Learned estimates of DFT results for known or invented materials (not first-principles results)

ML-r2SCAN+U+rVV10 predicts that NH4CoBr3 (space group P-1) has a width of the largest phonon bandgap of 1725 cm⁻¹.

ML-r2SCAN+U+rVV10 and HSE06 gives Ba8LaCr7F40 (barium lanthanum chromium fluoride) (space group P-1) a frequency of the most intense IR-active phonon of 508 cm⁻¹.

ML-r2SCAN meta-GGA predicts that Pr3Si6Te2Pd12 (space group I4/mmm) has a DOS at the Fermi level of 0.405 per eV per atom.

ML-r2SCAN meta-GGA predicts that Ti3Mg2Pt (space group R-3m) has a minimum plasma frequency of 2.07 eV.

ML-r2SCAN meta-GGA predicts that MgRhF5 (magnesium rhodium fluoride) (space group C2221) has a largest longitudinal piezoelectric modulus d of 1.4 pC/N.

ML-r2SCAN meta-GGA gives the (100) facet of ZnNi5 intermetallic (space group C2/m) a mean in-plane tensile surface stress of 1.86 N/m.

ML-r2SCAN meta-GGA gives Ca2FeNi4P3Pd2 (space group Cmcm) an optical reflectivity R at 650 nm of 55.4 %.

ML-r2SCAN meta-GGA gives Cs7BaLu2B15O30 (space group R32) a volume per atom of 16.3 Å³/atom.

ML-r2SCAN meta-GGA predicts that Cu2InBSe4 (space group I-4) has a largest electromechanical coupling k_t² of 0.11 %.

ML-r2SCAN meta-GGA predicts that TlTm3V4O16 (thallium thulium vanadium oxide) (space group Fddd) (remark: 4f moments left out) has a ferromagnetic stabilization energy relative to the lowest competing magnetic order of -1 meV per magnetic atom.

ML-DD-RSH-CAM predicts that the Ba vacancy in BaLiScTe2Se (space group P1) (remark: further charges may be stable) has a (0/−) thermodynamic transition level below the conduction band edge of 1.42 eV.

ML-r2SCAN, of the electrons alone, at long wavelengths gives Sr2Be2Al2O7 (strontium beryllium aluminum oxide) (space group R-3m) a Δn of 0.020.

ML-r2SCAN+rVV10 gives Ba7H12I2 (space group P-6) an in-plane (ab) electron effective mass of 3.3 m_0.

ML-r2SCAN meta-GGA predicts that Tb7Cu3Te12 (terbium copper telluride) (space group P31m) (remark: 4f moments left out) has a magnetization M of 0.000 Bohr magnetons per atom.

ML-r2SCAN meta-GGA gives TaTcZn4 (space group F-43m) a vl of 5.50 km s⁻¹.

ML-r2SCAN+U predicts that YMn2PaO8 (space group C2) has a θD of 512 K.